Estimates, from a fitted model

Columns: ML-estimated highest zone-center phonon frequency [wavenumbers]; ML-estimated Debye characteristic temperature [K]
Gd2AlSi2, 392, 347
LiLa2PO6, 933, 453
Ag6MnSe4, 220, 156
C2/m SrH2CClO3, 3303, 340
Sr2CuO2F2, 529, 395
VPt2S6 (P4_2/mnm, no. 136), 419, 234
Ho(AlSi)2, 412, 385
Sr2CaWS6, 456, 259
AgC2Li0.3N0.7, 2367, 210
VFeCrO7 (P-1, no. 2), 1013, 369
KNd2Br7, 184, 155
La3CrP4, 354, 300
Sc2Ti4O, 461, 418
Cr2PdPt2S8, 424, 270
TiPtS4, 384, 274
Cs2ReBr6, 234, 114